Estimates from a network trained on simulations for possibly hypothetical materials:

Formula	Space group	Functional	Result
Sr3LuInS7	Cmc21	ML-r2SCAN meta-GGA	cohesive energy of the solid 4.6 eV atom⁻¹
Sc6BiO4	Cmcm	ML-r2SCAN meta-GGA	stiffness matrix element C44 47 GPa